C₃LiSi₃ (C2) / ML-DFT (r2SCAN) / E_form -0.14 eV atom⁻¹
La₇Ca₂N₈ (lanthanum calcium nitride) (P6₃/mmc) / ML-DFT (r2SCAN) / E_form -1.39 eV atom⁻¹
TaTi2NbN5 (C2/m) / ML-DFT (r2SCAN) / predicted band-gap energy 0.00 eV
a-Ta₀.₉In₀.₁O₂.₄/GaN / ML-r²SCAN with hybrid band edges (remark: a learned potential made the glass; this method failed a lab check) / conduction band offset (Ta₀.₉In₀.₁O₂.₄ relative to GaN) 1.12 eV
Ac₃BrO₄ (Pna2₁) / ML-r²SCAN+rVV10 / E_form -3.47 eV atom⁻¹
Ba₃CaO₆Te (R3̄c) / ML-PBEsol+U / optical dielectric constant 4.44
AsFeLiO₅ (P2₁2₁2₁) / ML-r²SCAN+U and HSE06 / static εr 11.6
hexagonal WN(101̄0) on tetragonal Hf₅Te₄(110) / ML-r²SCAN+rVV10 (remark: this method failed a lab check) / work of separation W_sep 1.26 J/m2
Pnnm FeAs2(010) on R-3m Sr2NBr(10-14) / ML-r²SCAN+rVV10 with HSE06 band edges / Ev(FeAs₂) - Ev(Sr₂NBr) 0.01 eV
Ba-Ir-Sn compound BaIrSn₃ (I4mm) / ML-DFT (r2SCAN) / plasma energy 3.70 eV
tin(IV) fluoride (I4/mmm), point defect Cr_Sn / ML-DD-RSH-CAM (remark: further charges may be stable) / E(+/0) - E_VBM 2.22 eV
GaNbNi₁₃Rh₇Y₁₄ (Amm2) / ML-DFT (r2SCAN) / shear modulus μ 37.7 GPa
ZrTi₂O₅ (zirconium titanium oxide) (P2/c) / ML-r²SCAN+U+rVV10 / predicted band-gap energy 1.13 eV
amorphous Y81Zr15Al4 oxynitride with 33% N / ML-DFT (r2SCAN) (remark: a learned potential made the glass) / low-frequency dielectric constant 21.0
BiV₂O₄ (bismuth vanadium oxide) (Cc) / ML-DFT (r2SCAN) / shear modulus μ 45.6 GPa
O₃SnTe (R3̄), (0001) surface plane / ML-RPBE / DFT-RPBE adsorption energy E_ads of H 1.09 eV